These calculated values have been blurred a little, so none is exact

- monoclinic HfO2, nearest-neighbor Mg_Hf–La_Hf pair: approximate HSE06 binding energy (positive means attraction) for La_Hf⁻ + Mg_Hf²⁻ → (La_Hf-Mg_Hf)³⁻ -0.12 eV